Estimated by a model fitted to DFT

At the ML-estimated HSE06 level, arsenic hopping between interstitial positions in β-gallium oxide (space group C2/m) (1- charge state) shows a migration barrier of 0.51 eV.
According to ML-predicted HSE06, the copper–lithium complex (Cu$_{i}$–Li$_{i}$) in low quartz (silica) (remark: shallow levels aren't counted) has a (0/2-) level relative to the valence band maximum of 7.76 eV.
According to estimated HSE06, a substitutional selenium impurity neighboring a vanadium interstitial in silicon (remark: shallow levels aren't counted) has a (2+/1+) level relative to the valence band maximum of 0.12 eV.
According to surrogate HSE06, the carbon–manganese complex (C$_{N}$–Mn$_{i}$) in β-silicon nitride (space group P6$_3$/m) (remark: shallow levels aren't counted) has a (0/1-) level relative to the valence band maximum of 4.26 eV.
According to estimated HSE06, the lutetium–sodium complex (LuTi–NaTi) in anatase (titanium dioxide) has a binding energy E$_b$ for (Lu$_{Ti}$-Na$_{Ti}$)$^{•}$ formed from Lu$_{Ti}^{×}$ + Na$_{Ti}^{•}$ (positive means attraction) of 0.34 eV.
According to ML-estimated HSE06, Cu on Zr's site next to interstitial O in HfZrO4 (space group Pc) (an ordered alloy) has a binding energy E$_b$ for (Cu$_{Zr}$-O$_{i}$)′′′′ formed from Cu$_{Zr}$′′ + O$_{i}$′′ (positive means attraction) of 0.15 eV.
According to ML-HSE06, diffusion of zinc-site strontium via zinc vacancies in zinc selenide (2- charge state) has a migration barrier of 1.9 eV.
According to ML-HSE06, the arsenic–tin complex (AsIn–SnIn) in indium phosphide has a binding energy E$_b$ for neutral pair from neutral constituents (positive means attraction) of 0.14 eV.